This document contains no calculations or measurements, only machine-learned estimates of what each named method would give. Some random noise has been added.

The surrogate r2SCAN+rVV10 result for the relaxed interfacial work of separation of Ag (111) on rutile-structured RuO2 (110) with oxygen at an areal density of 11.9 nm^-2 where the two meet (remark: this method has passed no lab check, and failed one on pairs that react) is 1.7 J m-2.
As for silver at an interstitial site at the Pt2Si/SiGe (110) interface (remark: an idealized interface), the bulk-to-interface transfer energy (dopant energy at the best interface site minus that in the semiconductor) with surrogate r2SCAN comes out at -1.9 eV.
Surrogate HSE06 defect-pair binding energy (all species neutral, positive for attraction) for 1L-WS2 containing one silicon atom in place of a host S atom and a vacancy on the S sublattice as nearest neighbours: about 0.7 eV.
According to surrogate r2SCAN, the bulk-to-interface segregation energy for a substitutional phosphorus atom at the plane of contact between PdGa and Si (110) (remark: an idealized interface) equals -1.1 eV.
Turning to a vacancy of Zn next to interstitial Nb in zinc-blende ZnS (F-43m), the surrogate HSE06 binding energy E_b for neutral pair from neutral constituents (energy released on pairing) amounts to 6.6 eV.
The segregation energy (dopant energy at the best interface site minus that inside the semiconductor) that surrogate r2SCAN assigns to interstitial copper where amorphous La0.6Sc0.4O1.5 meets SiGe (100) (remark: an idealized interface; a learned potential made the glass) is -0.9 eV.
In surrogate r2SCAN, the segregation energy (final minus initial energy as the dopant leaves the semiconductor interior for the best interface site) associated with the Ni_i defect at the buried interface of Pt3Sn (relaxed from COD 1523555)-covered Ge (100) (remark: an idealized interface) is -1.40 eV.
The surrogate HSE06 data give the binding energy (neutral pair from neutral constituents, energy cost of separating the pair) for the complex formed by the Co interstitial and a Cl dopant on a P site in ZB InP as about 1.05 eV.
Based on surrogate r2SCAN, the separation energy per unit area (after relaxation, impurity kept on the side that minimizes the energy) for an interface holding fluorine impurities at 8.9e14 cm⁻² between Sb (0001) and rock salt-structured NaCl (001) (remark: not checked against measurements) is estimated at 0.2 J m-2.
For the B-C pair (B(Hf)–C(i)) in HfO2 (Pca21), the binding energy (positive if they attract) (between neutral defects) expected from surrogate HSE06 is about 3.9 eV.
The short answer is that the surrogate r2SCAN minimum segregation energy (interface minus semiconductor interior, at the most favourable site) for interstitial platinum at the junction of Y2Au (relaxed from COD 2018284) and Si (110) (remark: an idealized interface) is about -2.69 eV.
The surrogate HSE06 data give the binding energy Eb for neutral defects (positive = bound) for the Fe(i)-Ge(Mo) complex in molybdenite (MoS2) (P6_3/mmc) as 2.1 eV.
Next is Nb (110) on B-type pentoxide-structured Nb2O5 (111) with a sheet density of 3.0e14 boron atoms per cm² where the two meet (remark: this method failed a lab check: a work of adhesion's change between two substrates), where surrogate r2SCAN+rVV10 puts the relaxed work of separation (impurity left on the energetically preferred surface) at 2.1 J m-2.
Surrogate r2SCAN predicts the separation energy per unit area (after relaxation, impurity kept on the side that minimizes the energy) for the interface between Au (001) and rutile-structured IrO2 (100) containing 7.1 silicon atoms per square nanometre (remark: not checked against measurements) to be about 0.7 J m-2.
Surrogate HSE06 predicts the binding energy (positive if they attract) (between neutral defects) for a defect pair of cadmium on a lattice site and palladium on a lattice site (Cd_{Ge}–Pd_{Ge}) in Ge to be 0.7 eV.
Surrogate r2SCAN | an interstitial palladium atom at the buried interface of Nb5Si3-covered SiGe (100) (remark: an idealized interface) | dopant segregation energy | -1.7 eV
Surrogate HSE06 complex binding energy (neutral defects, positive = bound) for the Mg(Si)–Ba(Si) center in zinc-blende SiGe (ordered alloy): 0.8 eV.
